Predictions of a model fitted to DFT for materials that may not exist (not calculations):

When a film of a-N₀.₇Nb₀.₃O₁.₃ on InGaP₂ is calculated with ML-r²SCAN with hybrid band edges (remark: a learned potential made the glass; this method failed a lab check), the barrier height for electrons going from InGaP₂ to N₀.₇Nb₀.₃O₁.₃ is 0.78 eV.

When a film of a-Pr₂Si₂O₇ on 4H-SiC is calculated with ML-r²SCAN with hybrid band edges (remark: a learned potential made the glass; this method failed a lab check; 4f levels left out), the barrier height for electrons going from 4H-SiC to Pr₂Si₂O₇ is 1.63 eV.

We ran ML-r²SCAN with hybrid band edges on a film of a-BaO on germanium (remark: a learned potential made the glass; this method failed a lab check) and found that its barrier height for electrons going from Ge to BaO is 1.59 eV.

We ran ML-r²SCAN with hybrid band edges on a film of a-Hf₀.₈Sm₀.₂O₁.₉ on Ga₂AsP (remark: a learned potential made the glass; this method failed a lab check; 4f levels left out) and found that its barrier height for electrons going from Ga₂AsP to Hf₀.₈Sm₀.₂O₁.₉ is 1.66 eV.

We ran ML-r²SCAN with hybrid band edges on amorphous Ga1O1.09N0.27 on GaAs (remark: a learned potential made the glass; this method failed a lab check) and found that its barrier height for electrons going from GaAs to Ga₁O₁.₀₉N₀.₂₇ is -0.24 eV.

When a film of a-Be₀.₈La₀.₂O₁.₁ on gallium nitride is calculated with ML-r²SCAN with hybrid band edges (remark: a learned potential made the glass; this method failed a lab check), the barrier height for electrons going from GaN to Be₀.₈La₀.₂O₁.₁ is 2.36 eV.

We ran ML-r²SCAN with hybrid band edges on a film of a-Nd₂Zn₂O₅ on molybdenum ditelluride monolayer (remark: a learned potential made the glass; this method failed a lab check; 4f levels left out) and found that its barrier height for electrons going from MoTe₂ to Nd₂Zn₂O₅ is 1.86 eV.

We ran ML-r²SCAN with hybrid band edges, after melting in r²SCAN on amorphous SrO on InP (remark: this method failed a lab check) and found that its barrier height for electrons going from InP to SrO is 1.62 eV.